Ca3AcMnCrO8 in Amm2
functional: ML-HSE06
high-frequency dielectric constant ε∞: 4.54

NiSi3P4 (102) (I-42m)/TiO2 (110) (P42/mnm) stack
functional: ML-r2SCAN+rVV10 with HSE06 band edges
valence band offset (film relative to the substrate): 2.76 eV

DySrLa in P4/nmm, (100) slab
functional: ML-r2SCAN+rVV10
work function φ: 2.81 eV

a-Al-Pb-Si-O (cation ratio Al:Pb:Si = 46:40:14)
functional: ML-r2SCAN
remark: a learned potential made the glass
static dielectric constant: 12.1

InAs1−xSbx (x = 0.0625)/AlAs1−xSbx (x = 0.875) heterojunction on a (001) GaSb substrate
functional: ML-HSE06+SOC
remark: this method failed a lab check
valence band offset (first layer relative to the second layer): -0.06 eV

BaPm2F8 in C2/m
functional: ML-r2SCAN+rVV10
remark: 4f levels left out
predicted band gap Eg: 7.57 eV

Cu3VS4 (110) (P-43m)/Cu (111) (Fm-3m) interface, lattice match 2
functional: ML-r2SCAN+rVV10
remark: this method failed a lab check
work of separation (WoS): 1.48 J m-2

Na2MgNiF6 in C2/m
functional: ML-r2SCAN
hole effective mass: 14.6 m_e

BaCoSi4O3N5 in P-1
functional: ML-r2SCAN
εs: 11.4

GeWO5 in P-1
functional: ML-r2SCAN+rVV10
hole effective mass: 3.05 m_e

AuIr5S8 in F-43m
functional: ML-r2SCAN+D4
formation energy per atom: -0.33 eV atom⁻¹

a-Si25.9B12.2O45.1N16.7
functional: ML-r2SCAN+rVV10
remark: a learned potential made the glass
tensile modulus: 84 GPa

Ra2NiN2 in I4/mmm
functional: ML-HSE06
predicted band gap Eg: 1.65 eV

Sc2Si4Bi2Se7O7 in P-1
functional: ML-HSE06
predicted band gap Eg: 2.29 eV

Ba2YSbO6 in Fm-3m, iron on the antimony site
functional: ML-r2SCAN with HSE06 band edges
remark: further charges may be stable
(0/1−) defect level above the top of the valence band: 1.80 eV

BaSnO3/KTa0.5Sb0.5O3 on CaZr0.75Ti0.25O3(001)
functional: an ML model of a dielectric-dependent hybrid+SOC
remark: this method failed a lab check
valence band offset (first layer relative to the second layer): -0.02 eV

CrN (100) (Fm-3m)/HgCdO2 (100) (C2/m) stack
functional: ML-r2SCAN+rVV10 with HSE06 band edges
valence band offset (film relative to the substrate): 0.92 eV

Cr2TaS4 in C2/m, (100) slab
functional: ML-r2SCAN
work function φ: 4.55 eV

Sr2Sc2Ta2P2O15 in R-3, (0001) slab
functional: ML-r2SCAN
surface energy σ: 0.71 J m-2

ordered W0.25Mo0.75N2 in P-6m2, T = 300 K
functional: ML-r2SCAN
isotope-pure lattice thermal conductivity (LTC): 154 W/mK

amorphous Ga88Ge12 oxide
functional: ML-r2SCAN
remark: a learned potential made the glass
static dielectric constant: 10.9

GaAs1−xSbx (x = 0.9375)/In0.125Al0.875As0.5Sb0.5 heterojunction on a (001) In0.625Ga0.375P substrate
functional: ML-HSE06+SOC
remark: this method failed a lab check
conduction band offset (second layer relative to the first layer): -0.11 eV

In15TcSe16S8 in P1, vacancy-mediated indium self-diffusion, ion charge: 2, path: the easiest
functional: ML-r2SCAN+rVV10 on a learned potential's paths
migration barrier: 0.93 eV

RbReO4 in P21/c
functional: ML-r2SCAN+rVV10
predicted band gap Eg: 4.76 eV

foordite SnNb2O6
functional: ML-r2SCANh
εs: 70

Ba3YPtRuO9 in C2/m, O migration by the vacancy mechanism, charge: -2, path: the easiest
functional: ML-HSE06 on a learned potential's paths
migration barrier: 1.03 eV

Sb5Os2O12 in C2/m
functional: ML-r2SCAN
bare plasma frequency ωpl: 1.11 eV

a-Na-Si-Hf-O (cation ratio Na:Si:Hf = 68:17:15)
functional: ML-r2SCAN+rVV10
remark: a learned potential made the glass
energy of formation: -2.62 eV atom⁻¹

Li2Cu7MoTa2Te12 in Cmm2, (100) slab
functional: ML-r2SCAN
surface energy σ: 0.26 J m-2

La6GaSb2 in P-62m
functional: ML-r2SCAN+rVV10
formation energy per atom: -0.87 eV atom⁻¹

Rh(001) on Ti2N(101) (anti-rutile structure)
functional: ML-r2SCAN+rVV10
remark: this method failed a lab check
interfacial cleavage energy: 4.64 J m-2

Ti5Ag3 in Pnma
functional: ML-PBEsol
intrinsic resistivity at 300 K: 87 micro-ohm cm